We used a machine-learned model to estimate what the named method would give for every value below; these are not calculations or measurements. Some random noise has been added.

The ML-estimated HSE06 pair binding strength (energy by which the neutral pair lies below its separate neutral constituents) for an interstitial Hf atom and Cl occupying one S site in adjacent positions in the zinc-blende ZnS lattice is 0.5 eV.
Here the interfacial segregation energy for LaRh3 (relaxed from COD 1539391) on Si(111) with the Fe interstitial at the interface (remark: an idealized interface) is given by ML-estimated r2SCAN as about -1.5 eV.
Within ML-estimated r2SCAN+rVV10, the work of separation for Ag(111)/α-MoB-type MoB(112) with S at 0.62 monolayer coverage between film and substrate (remark: this method has passed no lab check, and failed one on pairs that react) comes to 0.79 J/m2.
Here the neutral complex binding energy for the Sb-on-Si substitution and one vanadium atom in place of a host Si atom side by side in SiGe is given by ML-estimated HSE06 as 1.01 eV.
